Compound, Symmetry, Case, Method, ρc_v [MJ/(m³ K)]
MgSe₂O₅ (magnesium diselenite), "Pbcn, #60", 300 K, ML-r2SCAN, 2.31
BCoO3, Pnma, at 300 K, ML-r²SCAN+U, 2.94
Na₄P₂Se₃Te₃, "P4₂/m, #84", 300 K, ML-r²SCAN+rVV10, 1.45
Cd3ZnTe4, P-43m, at 300 K, ML-r²SCAN+rVV10, 1.23
P₃Se₄V, "Cmc2₁, #36", 300 K, ML-r²SCAN+rVV10, 1.61
Nd2O2Se, P-3m1, at 300 K, ML-r2SCAN, 1.87
FeO2, R-3m, at 300 K, ML-r²SCAN+U+rVV10, 2.69
BaSr2Sb2O8, R-3m, at 300 K, ML-r2SCAN, 2.06
Ho₃La₂Ni₇Sb₇Ti, "I4̄2m, #121", 300 K, ML-r2SCAN, 1.90
Mo₃S₇Se₅Sr₄Tc, "P6̄m2, #187", 300 K, ML-r²SCAN+rVV10, 1.70
As2SeS2, P21/c, at 300 K, ML-r²SCAN+rVV10, 1.56
Hf₂K₁₅O₄Sc₃Te₁₂, "Pmmn, #59", 300 K, ML-r2SCAN, 1.15
BaS₄Sr₃, "Cmmm, #65", 300 K, ML-r²SCAN+rVV10, 1.37
O₅TaTi, "C2/c, #15", 300 K, ML-r²SCAN+U, 2.55
BaSrS2, R-3m, at 300 K, ML-r²SCAN+rVV10, 1.32
Ca2YFe3O8, P4/mmm, at 300 K, ML-r²SCAN+U, 2.77
NaSbSn₃Te₅, "R3m, #160", 300 K, ML-r²SCAN+rVV10, 1.29
GeO₁₀P₂Sr₃, "P2₁/m, #11", 300 K, ML-r2SCAN, 2.05
AsEuS₃, "P2₁/c, #14", 300 K, ML-r2SCAN, 1.56
CsH₂AsO₄ (cesium dihydrogen arsenate), "Pna2₁, #33", 300 K, ML-r2SCAN, 1.59
BrF₂In, "P4₂/mnm, #136", 300 K, ML-r2SCAN, 1.85
GdHgO₂, "R3̄m, #166", 300 K, ML-r2SCAN, 1.93
MgPd3O6, P21/m, at 300 K, ML-r2SCAN, 2.84
B₄BeCaO₈, "P2₁, #4", 300 K, ML-r2SCAN, 2.56